| Crystal | Theory | Remark | Conduction band offset (second layer relative to the first layer) [eV] |
|---|---|---|---|
| interface of BiSc$_{0.5}$Lu$_{0.5}$O$_{3}$ with PbZrO$_{3}$, strained to SrSnO$_{3}$ (001) | an ML model of a dielectric-dependent hybrid + SOC | this method failed a lab check | -0.10 |
| β-Al0.25In0.5Ga1.25O3/β-In0.25Ga1.75O3 on β-AlGaO3(001) | an ML model of a dielectric-dependent hybrid + SOC | this method failed a lab check | 0.07 |